Formula  Symmetry  Case  Method  Remark  Result
V3GaFe3Sb  #200  -  ML-r2SCAN  -  optical absorption per unit volume of a small spherical particle in water between 400 and 700 nm 11.0 μm²/μm³
Y6TiBr10  #157  -  ML-r2SCAN+rVV10  -  C11 54 GPa
Cr4SnSe8  Cm  -  ML-r2SCAN+rVV10  -  ρ × λ (worst axis) 222 ×10⁻¹⁶ Ω m²
In0.9375Al0.0625As0.875P0.125/AlAsSb (Sb fraction 0.8125) (substrate: Al0.375Ga0.625Sb(001))  -  -  ML-HSE06+SOC  -  estimated bandgap of AlAs0.1875Sb0.8125 1.42 eV
Zn5Cu  #146  -  ML-r2SCAN  -  C12 67 GPa
Ba3Zn3(TeO6)(AsO4)2  #150  at T = 300 K  ML-r2SCAN  -  κph ∥ c 1.88 W/m·K
Zn0.25Cd0.75S0.5Te0.5/gallium antimonide (substrate: CdSe0.8125Te0.1875(110))  -  -  ML-HSE06+SOC  -  estimated bandgap of GaSb 0.450 eV
Hf3NiRu2GaAl2  #38  neutral hafnium monovacancy, Hf-rich conditions  ML-r2SCAN  -  ΔEf without atomic relaxation 4.17 eV
NdPdSb3  #119  -  ML-r2SCAN  -  mean atomic volume 26.0 Å³ per atom
Na2GeP2  #38  -  ML-r2SCAN+rVV10  -  c-axis hole effective mass 0.81 m_0
Ga2Zn3  #139  -  ML-r2SCAN  -  C33 107 GPa
Mo(110) on Al-ended Nb2AlC(0001) (211 MAX structure)  -  -  ML-r2SCAN+rVV10  this method failed a lab check  work of adhesion (limited to the metal's work of cohesion) 4.41 J m⁻²
AgAlIn3  #63  -  ML-r2SCAN  -  optical absorption per unit volume of a small spherical particle in water between 400 and 700 nm 5.61 μm²/μm³
MgZn4Ga4  #139  -  ML-r2SCAN  -  bulk/shear modulus ratio 6.54
C5H12ClAg3O2  #4  -  ML-r2SCAN+rVV10  -  cohesive energy 3.89 eV/atom
Ba2IrCoN  #123  -  ML-r2SCAN+rVV10  -  ρ × λ (worst axis) 103 ×10⁻¹⁶ Ω m²
Ra3SrB24  #129  -  ML-r2SCAN  -  ε2^inter(2 eV) 1.20
Mg3GaCo4Sb2  #166  -  ML-r2SCAN  -  cohesive energy 3.34 eV/atom
Bi5B5As2N8  C2  at 300 K  ML-r2SCAN  -  CV per unit volume 1.61 MJ/(m³ K)
amorphous Ge28Se43S29  -  -  ML-r2SCAN+rVV10  a learned potential made the glass  avg. bond length 2.312 Å
Ca2CuYO3Mn  #3  -  ML-r2SCAN  -  bulk modulus (K) 92 GPa
CdF2·2H2O  #137  -  ML-r2SCAN+rVV10  -  energy difference between the first and second conduction bands 2.70 eV
Sr2HfSnO6  P4/mmm  (104) surface, from the bulk band edges  ML-r2SCAN  -  conduction band minimum below the vacuum level 1.84 eV
Ba3BeCd12S16  #31  -  ML-r2SCAN+rVV10 and r2SCAN  -  h⁺ polaron binding energy 67 meV